At the ML-DFT-r2SCAN level, Y2Cr3AlSi4 (P4/nmm, #129) shows a bulk modulus of 101 GPa.
At the ML-r2SCAN+U level, Hf2V2O9 (Cmce) shows a bulk modulus of 134 GPa.